Note: every value here is a machine-learned estimate of the named method's result; none was calculated or measured. Some random noise has been added.

With ML-r2SCAN, the segregation energy for an extra Mo atom between lattice sites at the plane of contact between Zr and Si(111) (remark: an idealized interface) is -3.1 eV.
Property: bulk-to-interface segregation energy; system: one C atom in an interstitial position at the boundary between SiGe(110) and a film of NbSi2 (remark: an idealized interface); ML-r2SCAN value: -1.34 eV.
The segregation energy obtained with ML-r2SCAN for a single Nb interstitial at the buried interface of YCu5-covered Si(110) (remark: an idealized interface) is -1.6 eV.
Note on F at an interstitial site where TaB2 meets Si(110) (remark: an idealized interface): segregation energy (negative when the best interface site is more stable than a site inside the semiconductor) with ML-r2SCAN is -1.83 eV.
For a single P atom replacing Si placed at the WGe2-on-Si(111) interface (remark: an idealized interface), we find the ML-r2SCAN segregation energy (dopant energy at the best interface site minus that inside the semiconductor) to be -1.07 eV.
If you need the interfacial segregation energy (energy at the preferred interface site, taking the semiconductor interior as zero) for the Li/Si(001) interface with interstitial Pt (remark: an idealized interface), ML-r2SCAN gives -2.55 eV.
The ML-r2SCAN result for the segregation energy (dopant energy at the best interface site minus that inside the semiconductor) of Se substituting for Si at the boundary between Si(110) and a film of TiPt8 (remark: an idealized interface) is -2.2 eV.
Our ML-r2SCAN estimate of the segregation energy (negative when the best interface site is more stable than a site inside the semiconductor) for As at a site normally held by Si at the boundary between Si(111) and a film of CuGa2 (remark: an idealized interface) is about -1.1 eV.
In the case of a single B atom replacing Ge at the plane of contact between NiGe and Ge(001) (remark: an idealized interface), the bulk-to-interface segregation energy from ML-r2SCAN is -0.33 eV.
Note that the ML-r2SCAN segregation energy for the Co interstitial at the interface between amorphous Sc0.9Hf0.1O1.55 and Si(001) (remark: an idealized interface; a learned potential made the glass) is about -0.25 eV.
Our ML-r2SCAN estimate of the interfacial segregation energy for Al on the Ge sublattice sitting between the Na film and the Ge(111) surface (remark: an idealized interface) is -0.4 eV.
Modelling interstitial Sc at the boundary between Si(111) and a film of Mo (remark: an idealized interface) with ML-r2SCAN, one finds that the interfacial segregation energy (energy at the preferred interface site, taking the semiconductor interior as zero) is about -2.14 eV.
